- LaBi3O6 (P6/mmm): ML-r2SCAN+rVV10 bulk elastic modulus 71 GPa